{"compound": "KSbO3/LaScO3, (001) orientation, at the in-plane lattice constant of SrTiO3", "method": "an ML model of a dielectric-dependent hybrid with spin–orbit coupling", "remark": "this method failed a lab check", "conduction band offset of LaScO3 with respect to KSbO3 [eV]": 3.95}
{"compound": "PbTiO3/Pb0.5Ba0.5TiO3, (001) orientation, at the in-plane lattice constant of KSbO3", "method": "an ML model of a dielectric-dependent hybrid with spin–orbit coupling", "remark": "this method failed a lab check", "conduction band offset of Ba0.5Pb0.5TiO3 with respect to PbTiO3 [eV]": -0.10}
{"compound": "PbZr0.75Ti0.25O3/CaHf0.5Sn0.5O3 on LaScO3(001)", "method": "an ML model of a dielectric-dependent hybrid with spin–orbit coupling", "remark": "this method failed a lab check", "conduction band offset of CaHf0.5Sn0.5O3 with respect to PbZr0.75Ti0.25O3 [eV]": 1.92}
{"compound": "SrZrO3/BaSn0.25Hf0.75O3, (001) orientation, at the in-plane lattice constant of NdScO3", "method": "an ML model of a dielectric-dependent hybrid with spin–orbit coupling", "remark": "this method failed a lab check", "conduction band offset of BaHf0.75Sn0.25O3 with respect to SrZrO3 [eV]": 0.34}
{"compound": "β-In0.25Ga1.75O3/β-AlIn0.25Ga0.75O3 on β-Al0.5In0.25Ga1.25O3(010)", "method": "an ML model of a dielectric-dependent hybrid with spin–orbit coupling", "remark": "this method failed a lab check", "conduction band offset of β-AlIn0.25Ga0.75O3 with respect to β-In0.25Ga1.75O3 [eV]": 0.84}
{"compound": "β-In0.25Ga1.75O3/β-Al1.5Ga0.5O3 on β-Al1.25Ga0.75O3(001)", "method": "an ML model of a dielectric-dependent hybrid with spin–orbit coupling", "remark": "this method failed a lab check", "conduction band offset of β-Al1.5Ga0.5O3 with respect to β-In0.25Ga1.75O3 [eV]": 1.65}
{"compound": "Na0.5K0.5TaO3/KTaO3, (001) orientation, at the in-plane lattice constant of CaHf0.25Sn0.75O3", "method": "an ML model of a dielectric-dependent hybrid with spin–orbit coupling", "remark": "this method failed a lab check", "conduction band offset of KTaO3 with respect to K0.5Na0.5TaO3 [eV]": -0.14}
{"compound": "BiLuO3/La0.5Bi0.5In0.5Y0.5O3, (001) orientation, at the in-plane lattice constant of BaTiO3", "method": "an ML model of a dielectric-dependent hybrid with spin–orbit coupling", "remark": "this method failed a lab check", "conduction band offset of La0.5Bi0.5In0.5Y0.5O3 with respect to BiLuO3 [eV]": 0.32}
{"compound": "β-Al0.25In0.5Ga1.25O3/β-AlIn0.5Ga0.5O3 on β-Al0.5In0.25Ga1.25O3(−201)", "method": "an ML model of a dielectric-dependent hybrid with spin–orbit coupling", "remark": "this method failed a lab check", "conduction band offset of β-AlIn0.5Ga0.5O3 with respect to β-Al0.25In0.5Ga1.25O3 [eV]": 0.32}
{"compound": "NaNbO3/LaIn0.25Al0.75O3, (001) orientation, at the in-plane lattice constant of SrTiO3", "method": "an ML model of a dielectric-dependent hybrid with spin–orbit coupling", "remark": "this method failed a lab check", "conduction band offset of LaAl0.75In0.25O3 with respect to NaNbO3 [eV]": 2.92}
{"compound": "β-Al0.25In0.25Ga1.5O3/β-Al1.25Ga0.75O3 on β-AlGaO3(010)", "method": "an ML model of a dielectric-dependent hybrid with spin–orbit coupling", "remark": "this method failed a lab check", "conduction band offset of β-Al1.25Ga0.75O3 with respect to β-Al0.25In0.25Ga1.5O3 [eV]": 1.44}
{"compound": "Na0.5K0.5TaO3/La0.5Y0.5Al0.5Sc0.5O3, (001) orientation, at the in-plane lattice constant of SrTiO3", "method": "an ML model of a dielectric-dependent hybrid with spin–orbit coupling", "remark": "this method failed a lab check", "conduction band offset of La0.5Y0.5Al0.5Sc0.5O3 with respect to K0.5Na0.5TaO3 [eV]": 2.79}
{"compound": "KTaO3/AgNbO3 on PbTiO3(001)", "method": "an ML model of a dielectric-dependent hybrid with spin–orbit coupling", "remark": "this method failed a lab check", "conduction band offset of AgNbO3 with respect to KTaO3 [eV]": -0.61}
{"compound": "LaInO3/KNbO3 on SrTiO3(001)", "method": "an ML model of a dielectric-dependent hybrid with spin–orbit coupling", "remark": "this method failed a lab check", "conduction band offset of KNbO3 with respect to LaInO3 [eV]": -2.33}
{"compound": "Bi0.5Y0.5ScO3/PbTiO3, (001) orientation, at the in-plane lattice constant of SrSnO3", "method": "an ML model of a dielectric-dependent hybrid with spin–orbit coupling", "remark": "this method failed a lab check", "conduction band offset of PbTiO3 with respect to Y0.5Bi0.5ScO3 [eV]": -1.56}
{"compound": "Sr0.5Ba0.5TiO3/CaZrO3, (001) orientation, at the in-plane lattice constant of Sr0.5Pb0.5SnO3", "method": "an ML model of a dielectric-dependent hybrid with spin–orbit coupling", "remark": "this method failed a lab check", "conduction band offset of CaZrO3 with respect to Ba0.5Sr0.5TiO3 [eV]": 2.10}